Estimates, from a fitted model

Columns: ML-estimated high-frequency relative permittivity; ML-estimated formation enthalpy [eV/atom]
MnIn0.4Y1.6O4 (space group Fd-3m), 3.80 -3.09
GeO₈Ti₃, 5.5 -2.93
Lu₂O₁₁Zr₄, 4.40 -3.85
BaMgSe₅Tm₂, 6.0 -2.01
ScH2ClO2, 3.06 -2.21
Tm₀.₆Er₁.₄Si₂O₇, 3.03 -3.57
Fe₀.₇₉Cu₀.₂₁Cr₂Se₄ (space group Fd3̄m), 13.2 -0.61
CsMo₂O₁₄PrY₄, 4.03 -3.16
C₂SiSn, 7.8 0.19
K3Sc2F9, 2.07 -3.79
F₄Mn (space group I4̄3m), 2.73 -2.32
Mg₂O₂₂Sr₂Y₁₂, 3.79 -3.74
CeNd₆O₁₂Sc, 4.01 -3.78
Bi₃In₀.₇Al₀.₃Te₆, 24.0 -0.26
CuF, 3.43 -1.20
Cd₀.₉₅Zn₀.₀₅O, 5.2 -1.35